| Formula | Space group | Functional | Result |
|---|---|---|---|
| Ni₃Fe₂ZnO₁₁ | P-1, No. 2 | ML-r2SCAN+U | m_h* 4.7 m₀ |
| V₃Rb₃O₈ | P6₄22, No. 181 | ML-r2SCAN+U | m_h* 10.8 m₀ |
| ordered Hg₀.₅Zn₀.₅S | Pm, No. 6 | ML-DFT (r2SCAN) | m_h* 0.66 m₀ |
| AuPd₃K₈Cl₁₆O₈ | P3, No. 143 | ML-r2SCAN+rVV10 | m_h* 15.3 m₀ |
| InTlK₂Cl₆ | R3, No. 146 | ML-r2SCAN+rVV10 | m_h* 1.71 m₀ |
| Cs7RbBr40 | R-3c | ML-DFT (r2SCAN) | m_h* 4.9 m₀ |
| Al₂CdAs₂Te | Cmc2₁, No. 36 | ML-DFT (r2SCAN) | m_h* 0.65 m₀ |
| TaC₂H₆SeF₅ | Cmc2₁, No. 36 | ML-r2SCAN+rVV10 | m_h* 3.11 m₀ |
| BaTcO3 | Imma | ML-DFT (r2SCAN) | m_h* 2.46 m₀ |
| NbAlBa₂O₆ | P6₃mc, No. 186 | ML-DFT (r2SCAN) | m_h* 2.40 m₀ |
| Sr3BiO3Br3 | Pnma | ML-DFT (r2SCAN) | m_h* 12.5 m₀ |
| Ni₂AgK₃F₉ | C2/m, No. 12 | ML-r2SCAN+U | m_h* 2.40 m₀ |
| Fr9Al3GeF20 | Cm | ML-DFT (r2SCAN) | m_h* 20.3 m₀ |
| RuAgCs₂Cl₆ | P-3m1, No. 164 | ML-r2SCAN+rVV10 | m_h* 6.9 m₀ |
| Hg₂Li₂GeTe₄S₃ | Cmc2₁, No. 36 | ML-r2SCAN+rVV10 | m_h* 0.66 m₀ |
| Bi₆TiZr₂O₁₅ | C2, No. 5 | ML-r2SCAN+rVV10 | m_h* 3.9 m₀ |
| SnSc₂Te₄ | C2/m, No. 12 | ML-DFT (r2SCAN) | m_h* 0.310 m₀ |
| OsZn₈Pu₇Cs₈O₃₂ | P321, No. 150 | ML-DFT (r2SCAN) | m_h* 10.3 m₀ |
| ordered Cd₀.₇₅Zn₀.₂₅Se | P-43m, No. 215 | ML-r2SCAN+rVV10, without spin-orbit coupling, averaged at 300 K, over all directions | average effective mass of holes 0.75 m₀ |
| C12H12Cl2GaN | P21 | ML-r2SCAN+rVV10 | m_h* 7.3 m₀ |
| C₂₈H₂₆Cl₆Co₄Pt | P-1, No. 2 | ML-r2SCAN+rVV10 | m_h* 19.3 m₀ |
| RhLi₃F₆ | Pna2₁, No. 33 | ML-DFT (r2SCAN) | m_h* 24.9 m₀ |
| C₁₂H₁₂O₇ | Cm, No. 8 | ML-r2SCAN, averaged at 300 K, over all directions | average effective mass of holes 9.9 m₀ |
| SnZn₂SiAs₄ | I-42m, No. 121 | ML-DFT (r2SCAN) | m_h* 0.33 m₀ |
| Sr3IrO6 | R-3 | ML-r2SCAN+rVV10 | m_h* 5.8 m₀ |
| AlGaAg₂O₄ | R-3m, No. 166 | ML-DFT (r2SCAN) | m_h* 1.60 m₀ |
| C₄H₁₀Br₂PuN₂ | P-1, No. 2 | ML-r2SCAN+rVV10 | m_h* 14.8 m₀ |
| MgTl₂F₄ | I4/mmm, No. 139 | ML-DFT (r2SCAN) | m_h* 1.59 m₀ |
| Na₃LaB₂O₆ | Pbam, No. 55 | ML-DFT (r2SCAN) | m_h* 3.05 m₀ |
| YbRbO₂ | R-3m, No. 166 | ML-DFT (r2SCAN) | m_h* 2.87 m₀ |
| Fe₃GaSr₆RbH₂₀ | C2/c, No. 15 | ML-DFT (r2SCAN) | m_h* 24.9 m₀ |
| Ru₄Sn₃Ba₄O₂₀ | P-1, No. 2 | ML-DFT (r2SCAN) | m_h* 7.8 m₀ |